Estimated by a model fitted to DFT

With estimated HSE06, we obtain for the Sr_Hf-Ag_Hf associate in baddeleyite-type HfO₂ a pairing energy for Ag_Hf (q = -1) + Sr_Hf (q = 0) -> (Ag_Hf–Sr_Hf) (q = -1) (positive means attraction) of 1.32 eV.
With ML-r²SCAN, we obtain for interstitial P diffusion in 4H-SiC (P6₃mc) (neutral charge state) a migration barrier of 1.59 eV.
With ML-predicted HSE06, we obtain for the Sr_Zr-Ba_Zr associate in monoclinic ZrO₂ a pairing energy for Ba_Zr (q = 0) + Sr_Zr (q = -2) -> (Ba_Zr–Sr_Zr) (q = -2) (positive means attraction) of 0.93 eV.
With ML-estimated HSE06, we obtain for the Sn_Al-C_Al associate in α-Al₂O₃ (R-3c) a pairing energy for C_Al (q = -1) + Sn_Al (q = -1) -> (C_Al–Sn_Al) (q = -2) (positive means attraction) of 2.34 eV.
Calculations on the Nᵢ-Y_Ga associate in α-GaN with ML-HSE06 (remark: shallow levels aren't counted) yield a trap level Et − Ev (+/0) of 1.71 eV.
Calculations on the Re_Zr-P_O associate in monoclinic ordered Hf₀.₅Zr₀.₅O₂ (Pc) (alloy with ordered site occupancy) with surrogate HSE06 yield a pairing energy for EF = Ev + Eg/2 (positive means attraction) of 1.59 eV.